Estimated by a model fitted to DFT

surrogate r²SCAN+rVV10 run on tetragonal TiAl₃(001) on an orthorhombic BaTiO₃(100) substrate (remark: this method failed a lab check: work of separation) finished: interface separation energy = 2 J/m²
surrogate r²SCAN+rVV10 run on rock-salt LiI(111) on an orthorhombic Ag₂SiO₃(001) substrate finished: interface separation energy = 0.99 J/m²
surrogate r²SCAN+rVV10 run on Pa-3 PtAs2(100) on I4/mmm Ba2ZrO4(001) finished: interface separation energy = 0.81 J/m²
surrogate r²SCAN+rVV10 run on Pnma SrNbO3(010) on Pm-3m BaZrO3(100) (remark: this method failed a lab check: work of separation) finished: interface separation energy = 2.87 J/m²
surrogate r²SCAN+rVV10 run on Cmcm BaPd(010) on P4/mmm MnPt(101) finished: interface separation energy = 1.51 J/m²
surrogate r²SCAN+rVV10 run on Im-3m Nb(110) on Fm-3m ScB12(111) finished: interface separation energy = 6.98 J/m²
surrogate r²SCAN+rVV10 run on body-centered tetragonal In(001) on a cubic SrS(100) substrate (remark: this method failed a lab check: work of separation) finished: interface separation energy = 0.47 J/m²
surrogate r²SCAN+rVV10 run on cubic ScAl₃(110) on a tetragonal LaCuOSe(102) substrate (remark: this method failed a lab check: work of separation) finished: interface separation energy = 1.55 J/m²
surrogate r²SCAN+rVV10 run on fcc Th(100) on a rhombohedral Y₂C(0001) substrate finished: interface separation energy = 1.77 J/m²
surrogate r²SCAN+rVV10 run on Pmn21 Ag3PSe4(110) on Pc Ag2ZnSiO4(010) finished: interface separation energy = 0.7 J/m²
surrogate r²SCAN+rVV10 run on Pnnm CuSe2(010) on Fm-3m ScSe(100) finished: interface separation energy = 1.76 J/m²
surrogate r²SCAN+rVV10 run on CuZn(110)/Mo₂N(101) (remark: this method has passed no lab check, and failed one on pairs that react) finished: work of interfacial separation per unit area = 2.69 J/m²